Estimates, from a fitted model

For each compound: ML-estimated forbidden gap [eV]; ML-estimated room-temperature thermal conductivity [W/m·K]
Zn3BAsO7 is 4.27 2.8
SrY2NiO5 is 2.47 2.8
Tl2SiHgS4 [I-42m] is 2.16 0.42
Cs3Sb0.4Bi1.6Cl9 is 2.95 0.30
Sm2CoZrO6 is 2.47 2.2
Hf0.97S3Sn0.03 is 2.07 4.4
LiGe2N2.7O0.3 is 3.87 11
Al3As2P is 2.16 32